SrZn2As2 (P-3m1), (10-12) surface, from the bulk band edges
functional: ML-r2SCAN+rVV10
ionisation energy: 3.9 eV

RaPdF$_4$ (I4/mcm), (001) face, from the bulk band edges
functional: ML-DFT (r2SCAN)
ionisation energy: 6.7 eV

Cs$_2$KRh(CN)$_6$ (P2$_1$/c), (010) face, from the bulk band edges
functional: ML-DFT (r2SCAN)
ionisation energy: 8.0 eV

La$_2$Sn$_2$O$_5$ (P2/c), (101) face, from the bulk band edges
functional: ML-hybrid DFT (HSE06)
ionisation energy: 4.9 eV